Surrogate-model predictions

Q: What does ML-r²SCAN+rVV10 give for the chromium(110)/polar orthorhombic hafnia-type zirconia(100) interface (remark: this method failed a lab check: a work of adhesion's change between two substrates)?
A: The interfacial cleavage energy is 2.23 J m-2.

Task: estimate the ML-r²SCAN+rVV10 result for orthorhombic Zr2Se(100) with a tetragonal ditungsten boride (101) overlayer.
Answer: work of separation (WoS) 3.15 J m-2